crystalline PtRu on an amorphous ZrO2 substrate | ML-r2SCAN (remark: a learned potential made the glass) | work of separation with slabs frozen at the interface geometry 1.59 J m-2
Ru3V on amorphous SiO2 | ML-r2SCAN (remark: a learned potential made the glass) | work of separation with slabs frozen at the interface geometry 1.15 J m-2
crystalline CuRh on an amorphous ZrO2 substrate, with 7 interfacial O atoms per nm² | ML-r2SCAN (remark: a learned potential made the glass) | work of separation with slabs frozen at the interface geometry 1.98 J m-2
crystalline Ti3HfC4 on an amorphous Al2O3 substrate | ML-r2SCAN (remark: a learned potential made the glass) | work of separation with slabs frozen at the interface geometry 1.43 J m-2
CoSn on an amorphous HfO2 substrate | ML-r2SCAN (remark: a learned potential made the glass) | work of separation with slabs frozen at the interface geometry 0.39 J m-2
W3Cr on an amorphous HfO2 substrate, with 7 interfacial O atoms per nm² | ML-r2SCAN (remark: a learned potential made the glass) | work of separation with slabs frozen at the interface geometry 2.90 J m-2
Nb3Y on an amorphous SiO2 substrate | ML-r2SCAN (remark: a learned potential made the glass) | work of separation with slabs frozen at the interface geometry 2.71 J m-2
Mg3Pd on an amorphous HfO2 substrate | ML-r2SCAN (remark: a learned potential made the glass) | work of separation with slabs frozen at the interface geometry 1.87 J m-2
Fe3Ru on an amorphous ZrO2 substrate | ML-r2SCAN (remark: a learned potential made the glass) | work of separation with slabs frozen at the interface geometry 2.19 J m-2
crystalline W3TiN4 on an amorphous HfO2 substrate | ML-r2SCAN (remark: a learned potential made the glass) | work of separation with slabs frozen at the interface geometry 2.39 J m-2
crystalline MoTiN2 on an amorphous Al2O3 substrate, with 7 interfacial O atoms per nm² | ML-r2SCAN (remark: a learned potential made the glass) | work of separation with slabs frozen at the interface geometry 3.33 J m-2
crystalline Ir3Zn on an amorphous Al2O3 substrate | ML-r2SCAN (remark: a learned potential made the glass) | work of separation with slabs frozen at the interface geometry 1.26 J m-2
Co3Rh on an amorphous SiO2 substrate | ML-r2SCAN (remark: a learned potential made the glass) | work of separation with slabs frozen at the interface geometry 0.90 J m-2
largely disordered IrLu on amorphous HfO2 | ML-r2SCAN (remark: a learned potential made the glass) | work of separation with slabs frozen at the interface geometry 4.39 J m-2
crystalline W3ZrN4 on an amorphous Al2O3 substrate | ML-r2SCAN (remark: a learned potential made the glass) | work of separation with slabs frozen at the interface geometry 1.29 J m-2
PtNi on an amorphous HfO2 substrate | ML-r2SCAN (remark: a learned potential made the glass) | work of separation with slabs frozen at the interface geometry 1.85 J m-2
Sr3W on an amorphous HfO2 substrate | ML-r2SCAN (remark: a learned potential made the glass) | work of separation with slabs frozen at the interface geometry 2.65 J m-2
crystalline AlRh on an amorphous Al2O3 substrate, with 2 interfacial O atoms per nm² | ML-r2SCAN (remark: a learned potential made the glass) | work of separation with slabs frozen at the interface geometry 2.64 J m-2
crystalline Ti3IrN4 on amorphous HfO2 with 2 O/nm² between them | ML-r2SCAN (remark: a learned potential made the glass) | work of separation with slabs frozen at the interface geometry 3.52 J m-2
crystalline Cr3HfC4 on amorphous HfO2 | ML-r2SCAN (remark: a learned potential made the glass) | work of separation with slabs frozen at the interface geometry 1.87 J m-2
OsTi on amorphous HfO2 | ML-r2SCAN (remark: a learned potential made the glass) | work of separation with slabs frozen at the interface geometry 3.50 J m-2
Cd3Sr on an amorphous SiO2 substrate | ML-r2SCAN (remark: a learned potential made the glass) | work of separation with slabs frozen at the interface geometry 1.39 J m-2
Ga3Sb on an amorphous ZrO2 substrate | ML-r2SCAN (remark: a learned potential made the glass) | work of separation with slabs frozen at the interface geometry 0.71 J m-2
largely disordered Al3Ru on an amorphous Al2O3 substrate | ML-r2SCAN (remark: a learned potential made the glass) | work of separation with slabs frozen at the interface geometry 2.16 J m-2
crystalline RhZrC2 on an amorphous Al2O3 substrate | ML-r2SCAN (remark: a learned potential made the glass) | work of separation with slabs frozen at the interface geometry 2.09 J m-2
crystalline Mo3W on an amorphous HfO2 substrate, with 4.5 interfacial O atoms per nm² | ML-r2SCAN (remark: a learned potential made the glass) | work of separation with slabs frozen at the interface geometry 2.97 J m-2
Ru3La on an amorphous HfO2 substrate | ML-r2SCAN (remark: a learned potential made the glass) | work of separation with slabs frozen at the interface geometry 2.54 J m-2
NbCa on an amorphous Al2O3 substrate | ML-r2SCAN (remark: a learned potential made the glass) | work of separation with slabs frozen at the interface geometry 2.62 J m-2
Ti3Cu on amorphous HfO2 | ML-r2SCAN (remark: a learned potential made the glass) | work of separation with slabs frozen at the interface geometry 3.75 J m-2
crystalline YZrN2 on amorphous ZrO2 | ML-r2SCAN (remark: a learned potential made the glass) | work of separation with slabs frozen at the interface geometry 2.64 J m-2
Tc3Ru on an amorphous Al2O3 substrate | ML-r2SCAN (remark: a learned potential made the glass) | work of separation with slabs frozen at the interface geometry 2.01 J m-2
Mn3Ba on an amorphous ZrO2 substrate, with 2 interfacial O atoms per nm² | ML-r2SCAN (remark: a learned potential made the glass) | work of separation with slabs frozen at the interface geometry 2.53 J m-2